Predictions of a model fitted to DFT for materials that may not exist (not calculations):

Task: estimate the ML-r2SCAN+rVV10 with HSE06 band edges result for Al4CO4(010) (Cmc2_1) covered by TaMoN(001) (P4/nmm) (remark: this method failed a lab check).
Answer: n-type barrier height 1.44 eV

Task: estimate the ML-r2SCAN with HSE06 band edges result for interstitial H in IrP2 in P21/c (in the growth that favours it most) (remark: further charges may be stable).
Answer: energy of defect formation with the Fermi level at the gap centre 1.81 eV

Task: estimate the ML-r2SCAN result for the (121) face of tetragonal Ti4W in I4/m.
Answer: work function Φ 4.45 eV

Task: estimate the ML-HSE06 result for Cs3MnI5 in I4/mcm.
Answer: predicted electronic band gap 4.17 eV

Q: What does ML-r2SCAN+rVV10 with HSE06 band edges give for Ba2ZrO4(001) (I4/mmm) covered by Pt2Si(112) (I4/mmm) (remark: this method failed a lab check)?
A: The n-type barrier height is 2.08 eV.

Task: estimate the ML-r2SCAN result for a Cr3La gate electrode on SiO2 (remark: a learned potential made the glass).
Answer: W_sep (unrelaxed) 2.13 J/m^2

Q: What does ML-r2SCAN+rVV10 give for ML HfSe2/In(001)?
A: The Wad (unrelaxed) is 0.43 J/m^2.

Q: What does ML-r2SCAN give for orthorhombic Al3Ir2Pt2Zn3Zr6 in Cmmm?
A: The rigidity modulus is 65 GPa.

Task: estimate the ML-r2SCAN result for tetragonal Ga4Mg2Nb in I4/mmm.
Answer: rigidity modulus 46.7 GPa

Q: What does ML-r2SCAN give for the point defect V(B)^{0} in hexagonal B2Sc in P6_3/mmc (in the boron-rich limit)?
A: The E_form is 3.00 eV.

Task: estimate the ML-HSE06 result for triclinic O24P6Ta3Ti in P1.
Answer: electronic contribution to the dielectric constant 2.96

Task: estimate the ML-r2SCAN+rVV10 result for amorphous Ge62Cr38 oxide (remark: a learned potential made the glass).
Answer: energy of formation -1.95 eV per atom

Q: What does ML-r2SCAN+rVV10 give for the Cu(111) (Fm-3m)/Li2Te(111) (Fm-3m) interface (remark: this method failed a lab check)?
A: The W_sep is 0.73 J/m^2.

Task: estimate the ML-r2SCAN+U result for monoclinic ClF3O3ReV2 in P2_1/c.
Answer: rigidity modulus 41.1 GPa

Q: What does ML-r2SCAN give for monoclinic BaIrLaMgO3S3 in Pc?
A: The predicted electronic band gap is 0.42 eV.

Q: What does ML-r2SCAN+rVV10 give for rhombohedral BaCl6Hf in R-3?
A: The electron band mass is 3.2 mₑ.

Q: What does ML-r2SCAN give for orthorhombic Al5Ir3Zr2 in Ibam?
A: The incompressibility is 171 GPa.

Task: estimate the ML-r2SCAN+rVV10 with HSE06 band edges result for a ScPdSb(110) (F-43m)/La2O3(0001) (P-3m1) stack.
Answer: barrier height for holes going from the film to the substrate 3.70 eV

Q: What does ML-r2SCAN give for the (40-1) face of monoclinic RhRuSi in C2/m?
A: The work function Φ is 4.87 eV.

Task: estimate the ML-r2SCAN with hybrid band edges result for Sn0.4Zr0.6O2 on top of Si (remark: a learned potential made the glass; this method failed a lab check).
Answer: electron barrier height 0.24 eV

Task: estimate the ML-r2SCAN result for orthorhombic Co3Pt3Ti2 in Pmmm.
Answer: rigidity modulus 117 GPa

Q: What does ML-r2SCAN+rVV10 give for cubic BiInO3 in Fm-3m?
A: The formation energy per atom is -1.53 eV per atom.

Q: What does ML-r2SCAN give for an AlBe gate electrode on SiO2 (remark: a learned potential made the glass)?
A: The W_sep (unrelaxed) is 1.14 J/m^2.

Task: estimate the ML-r2SCAN+rVV10 result for the (10-10) face of hexagonal OTe3Ti3 in P6_3/m.
Answer: work function Φ 4.63 eV

Task: estimate the ML-r2SCAN result for hexagonal AlNbOsPb2Zr6 in P6_3/mmc.
Answer: predicted electronic band gap 0.00 eV

Q: What does ML-r2SCAN give for the ScGa–6H-SiC(0001) interface?
A: The interface energy E_int is 1.42 J/m^2.

Q: What does ML-r2SCAN give for tetragonal BaIrPt3 in I4mm?
A: The rigidity modulus is 60 GPa.

Task: estimate the ML-r2SCAN+rVV10 result for Zr2Nb2SiSnO13 in P42/mcm.
Answer: hole effective mass 2.82 mₑ

Task: estimate the ML-r2SCAN result for the (131) face of orthorhombic P2RhSr in Cmcm.
Answer: work function Φ 3.63 eV

Q: What does an ML model of a dielectric-dependent hybrid + spin-orbit coupling give for the β-AlGa0.75In0.25O3/β-AlGa0.5In0.5O3 interface, strained to β-Al0.25Ga1.75O3 (001) (remark: this method failed a lab check)?
A: The barrier height for holes going from the first layer to the second layer is -0.21 eV.

Q: What does an ML model of a learned potential give for a-S31Sb7Se62?
A: The ρ_mass is 3.68 g/cm^3.

Q: What does ML-r2SCAN+rVV10 give for cubic H4N2O2S in I2_13?
A: The incompressibility is 21.1 GPa.